# A fitted model's guesses

compound & space group & functional & remark & predicted band-gap energy [eV] \\
\hline
monoclinic MnTeSe₄ & P2/m, #10 & ML-r2SCAN+rVV10 & - & 0.00 \\
triclinic Dy₅Mo(BO₃)₆ & P1̄, #2 & ML-TASK & 4f levels left out & 3.26 \\
triclinic TaS₂N₉ & P1̄, #2 & ML-DFT-r2SCAN & - & 1.44 \\
Rb2ZrBr6 & R-3 & ML-r2SCAN+rVV10 & - & 3.09 \\
triclinic Y₂Mn₈ZnTe₈O₂₈ & P1̄, #2 & ML-r2SCAN+U & - & 2.30 \\
TbCuSnO2S & P4/nmm & ML-rev-vdW-DF2 & 4f levels left out & 0.96 \\
monoclinic PtGe₂S₄ & P2₁/c, #14 & ML-r2SCAN+rVV10 & - & 1.19 \\
monoclinic CrFePd₂Al₂ & P2/c, #13 & ML-DFT-r2SCAN & - & 0.00 \\
tetragonal RbCo₂Sb₂ & I4/mmm, #139 & ML-DFT-r2SCAN & - & 0.00 \\
orthorhombic La₄ScMg₅ & Cmm2, #35 & ML-DFT-r2SCAN & - & 0.00 \\
monoclinic LaAg₃P₂S₈ & C2/c, #15 & ML-DFT-r2SCAN & - & 2.38 \\
tetragonal YTi₂Cu₉ & P4/mmm, #123 & ML-DFT-r2SCAN & - & 0.00 \\